Surrogate-model predictions (not calculations)

ordered Mg₀.₁₂₅Cd₀.₈₇₅Se (space group #216), interstitial selenium (Seᵢ) diffusion, path: the easiest by ML-r2SCAN+rVV10 on a learned potential's paths → barrier height for migration 0.29 eV
Ni₃Ti₄CaO₁₂ (space group #2), v_O migration, ion charge: -2, path: the easiest by ML-r2SCAN on a learned potential's paths → barrier height for migration 0.85 eV